These calculated values have been blurred a little, so none is exact

Zr migration by the interstitial mechanism in GaAs (space group F-43m) (zinc-blende, charge +2, unpaired electrons: 2) was studied in approximate HSE06 (remark: The search reached its limit of time before it had tried every likely hop, so a lower path is likelier than usual; If the spin changes on the way, to 0 unpaired electrons, the barrier in r2SCAN could be as low as 1.20 eV; If the spin changes on the way, to 0 unpaired electrons, the barrier in HSE06 could be as low as 1.32 eV), where its diffusion barrier (in all three dimensions) equals 1.92 eV.